Machine-learning estimates, not calculations

When Al on Ge's site next to Sn on Ge's site in α-quartz GeO2 (P3121) is calculated with surrogate hybrid DFT (HSE06) (remark: shallow levels aren't counted), the (0/-1) charge transition level above the VBM is 1.62 eV.
When the O$_\text{Ti}$-Cd$_\text{Sr}$ complex in antiferrodistortive SrTiO$_3$ is calculated with estimated hybrid DFT (HSE06), the binding energy of the complex for Cd$_\text{Sr}$[0] + O$_\text{Ti}$[0] → (Cd$_\text{Sr}$–O$_\text{Ti}$)[0] (positive if bound) is 0.12 eV.
When Zr$_\text{i}$ migration in rutile SnO$_2$ (P4$_2$/mnm) (charge state +2) is calculated with ML-DFT (r2SCAN), the migration barrier is 1.45 eV.
When As$_\text{i}$ migration in garnet Y$_3$Al$_5$O$_{12}$ (Ia$\bar{3}$d) (charge state +3) is calculated with surrogate DFT (r2SCAN), the migration barrier is 1.31 eV.
We ran ML-hybrid DFT (HSE06) on the V$_\text{Al}$-Ba$_\text{Al}$ complex in zinc-blende AlAs (remark: shallow levels aren't counted) and found that its (-2/-3) charge transition level above the VBM is 1.57 eV.
We ran surrogate hybrid DFT (HSE06) on the Ca$_\text{Hf}$-C$_\text{O}$ complex in HfO$_2$ (Pca2$_1$) and found that its binding energy of the complex for C$_\text{O}$[+6] + Ca$_\text{Hf}$[-2] → (C$_\text{O}$–Ca$_\text{Hf}$)[+4] (positive if bound) is 2.99 eV.
When the Cr$_\text{i}$-S$_\text{O}$ complex in B4 ZnO is calculated with ML-hybrid DFT (HSE06) (remark: shallow levels aren't counted), the (+3/+2) charge transition level above the VBM is 0.58 eV.
We ran surrogate hybrid DFT (HSE06) on N migration by the interstitial mechanism in Y2O3 (Ia-3) (bixbyite, charge +3) and found that its migration barrier is 1.17 eV.
When B on Si's site next to interstitial Fe in HfSiO4 (I41/amd) is calculated with ML-hybrid DFT (HSE06) (remark: shallow levels aren't counted), the (+1/0) charge transition level above the VBM is 3.61 eV.
We ran ML-hybrid DFT (HSE06) on the Ni$_\text{i}$-Cr$_\text{i}$ complex in molybdenite (MoS$_2$) (P6$_3$/mmc) (remark: shallow levels aren't counted) and found that its (+2/+1) charge transition level above the VBM is 0.63 eV.
When the Se$_\text{Si}$-Ag$_\text{Si}$ complex in 4H-SiC is calculated with ML-predicted hybrid DFT (HSE06), the binding energy of the complex for neutral defects (positive if bound) is 3.54 eV.
We ran estimated hybrid DFT (HSE06) on the K$_\text{i}$-F$_\text{As}$ complex in CuAu-type InGaAs$_2$ (an ordered alloy) and found that its binding energy of the complex for Fermi energy at the conduction band edge (positive if bound) is 0.52 eV.
When the W$_\text{Zr}$-Ca$_\text{Zr}$ complex in baddeleyite (ZrO$_2$) is calculated with ML-hybrid DFT (HSE06) (remark: shallow levels aren't counted), the (+3/+2) charge transition level above the VBM is 0.21 eV.
We ran ML-DFT (r2SCAN) on Pd$_\text{i}$ migration in bixbyite In$_2$O$_3$ (Ia$\bar{3}$) (charge state +3) and found that its migration barrier is 1.13 eV.
We ran estimated hybrid DFT (HSE06) on C$_\text{i}$ migration in β-Si$_3$N$_4$ (P6$_3$/m) (charge state 0) and found that its migration barrier is 1.14 eV.
When Lu migration by the interstitial mechanism in Si (Fd-3m) (diamond-cubic, charge +1) is calculated with ML-hybrid DFT (HSE06), the migration barrier is 1.76 eV.
When diffusion of oxygen-site arsenic via oxygen vacancies in θ-Al$_2$O$_3$ (C2/m) (charge state -1) is calculated with ML-predicted hybrid DFT (HSE06), the migration barrier is 4.26 eV.
We ran surrogate hybrid DFT (HSE06) on the V$_\text{Al}$-K$_\text{Al}$ complex in wurtzite AlN and found that its binding energy of the complex for K$_\text{Al}$[-2] + V$_\text{Al}$[-1] → (K$_\text{Al}$–V$_\text{Al}$)[-3] (positive if bound) is 0.56 eV.
When diffusion of titanium-site gold via titanium vacancies in rock-salt TiC (Fm$\bar{3}$m) is calculated with ML-predicted DFT (r2SCAN), the migration barrier is 5.13 eV.
We ran ML-predicted hybrid DFT (HSE06) on the Y$_\text{Ga}$-Be$_\text{In}$ complex in InGaZnO$_4$ (P2/m) (an ordered alloy) and found that its binding energy of the complex for Be$_\text{In}$[+1] + Y$_\text{Ga}$[+1] → (Be$_\text{In}$–Y$_\text{Ga}$)[+2] (positive if bound) is 0.68 eV.
We ran ML-predicted hybrid DFT (HSE06) on the V$_\text{Ge}$-Bi$_\text{Ge}$ complex in diamond-cubic Ge (remark: shallow levels aren't counted) and found that its (-2/-3) charge transition level above the VBM is 0.6 eV.
We ran ML-hybrid DFT (HSE06) on the F$_\text{N}$-Al$_\text{B}$ complex in hexagonal BN and found that its binding energy of the complex for Al$_\text{B}$[0] + F$_\text{N}$[+2] → (Al$_\text{B}$–F$_\text{N}$)[+2] (positive if bound) is 1.43 eV.
We ran ML-hybrid DFT (HSE06) on the complex formed by interstitial vanadium and a hafnium atom occupying a lanthanum lattice site in hexagonal La$_2$O$_3$ and found that its binding energy of the complex for Hf$_\text{La}$[+1] + vanadium$_\text{i}$[+3] → (Hf$_\text{La}$–vanadium$_\text{i}$)[+4] (positive if bound) is 0.35 eV.
When the Se$_\text{As}$-Na$_\text{B}$ complex in zinc-blende BAs is calculated with ML-hybrid DFT (HSE06), the binding energy of the complex for Na$_\text{B}$[-2] + Se$_\text{As}$[+1] → (Na$_\text{B}$–Se$_\text{As}$)[-1] (positive if bound) is 1.8 eV.